Estimated by a model fitted to DFT

Within ML-r²SCAN+rVV10, the LaMg (110) [Pm-3m]/SiSe₂ (010) [Ibam] interface (remark: this method failed a lab check: work of separation) is found to have a separation work of 0.76 J/m2.

Within ML-r²SCAN+rVV10, the MoB₂ (01-12) [R-3m]/V₃Sn (111) [Pm-3n] interface is found to have a separation work of 5.3 J/m2.

the RhF₃ (0001) [R-3c]/ZnPdF₆ (0001) [R-3] interface was studied in ML-r²SCAN+rVV10, where its separation work equals 2.5 J/m2.

Within ML-r²SCAN+rVV10, Fm-3m ThGe(100) on Fm-3m Co(100) is found to have a separation work of 3.11 J/m2.

Within ML-r²SCAN+rVV10, the NiSi₂ (110) [Fm-3m]/YNbO₄ (010) [C2/c] interface (remark: this method failed a lab check: work of separation) is found to have a separation work of 0.39 J/m2.

Within ML-r²SCAN+rVV10, the TiN (100) [Fm-3m]/NiAs (10-11) [P6₃/mmc] interface is found to have a separation work of 1.89 J/m2.

Within ML-r²SCAN+rVV10, the PtAl (110) [P2₁3]/AlSb (110) [F-43m] interface (remark: this method failed a lab check: work of separation) is found to have a separation work of 1.82 J/m2.

Within ML-r²SCAN+rVV10, the Ir (111) [Fm-3m]/Nb₃Sn (111) [Pm-3n] interface is found to have a separation work of 5.23 J/m2.